According to ML-r²SCAN, a Rh3Mo gate on a-Al2O3 (remark: a learned potential made the glass; this method failed a lab check) has an effective work function of 4.63 eV.
At the ML-r²SCAN level, La2N3H3 (Fddd) (T = 300 K) shows an isotopically pure lattice thermal conductivity of 3.4 W/(m K).